Approximate values from a learned model (not simulated directly)

Calculations on Mg8In (No. 12) with ML-r²SCAN yield a cohesive energy Ec of 1.81 eV per atom.

With ML-r²SCAN, we obtain for Ni3Ag7 (No. 229) a cohesive energy Ec of 3.18 eV per atom.

With ML-r²SCAN, we obtain for Li8Hf2Tl4SnO3 (Imm2) a cohesive energy Ec of 3.67 eV per atom.

With ML-r²SCAN, we obtain for KCuTa2Si2O12 (No. 7) a cohesive energy Ec of 6.05 eV per atom.

Calculations on Mg2NbB4 (No. 166) with ML-r²SCAN yield a cohesive energy Ec of 5.38 eV per atom.

With ML-r²SCAN, we obtain for BiAlTeO6 (No. 163) a cohesive energy Ec of 4.65 eV per atom.

Calculations on K2S5 (No. 62) with ML-r2SCAN+rVV10 yield a cohesive energy Ec of 3.14 eV per atom.

With ML-r²SCAN, we obtain for Sr3Ba2RuO3 (No. 129) a cohesive energy Ec of 4.59 eV per atom.

With ML-r2SCAN+rVV10, we obtain for Fe3Te5 (No. 12) a cohesive energy Ec of 3.40 eV per atom.

Calculations on Zr5Nb14Ir12Pt4 (No. 41) with ML-r²SCAN yield a cohesive energy Ec of 7.24 eV per atom.

Calculations on Ca12CuV7O32 (No. 1) with ML-r²SCAN yield a cohesive energy Ec of 5.86 eV per atom.

Calculations on Bi2CaTiO6 (No. 2) with ML-r2SCAN+rVV10 yield a cohesive energy Ec of 5.32 eV per atom.